Estimates for ideal, clean interfaces

Within ML-r2SCAN+rVV10, P-3m1 CaMg2Sb2(0001) on C2/m BiSe2(100) is found to have a W_sep of 0.77 J/m^2.